Estimated by a model fitted to DFT

1. wurtzite GaN, complex of Sc substituting for Ga and a Se atom occupying a N site: ML-predicted HSE06 binding energy (positive if they attract) (Fermi level at mid-gap) -0.03 eV
2. zinc-blende ZnTe, nearest-neighbor pair of interstitial chlorine and carbon substituting for zinc: surrogate HSE06 pair binding energy for a Fermi level at the valence band's top 0.24 eV
3. 4H-SiC, complex of As substituting for C and a C atom at an interstitial site: ML-HSE06 (remark: shallow levels aren't counted) +2/+1 level relative to the VBM 1.16 eV
4. Y2O3 (space group Ia-3), interstitial Cl [+1], bixbyite: surrogate r2SCAN migration enthalpy 1.68 eV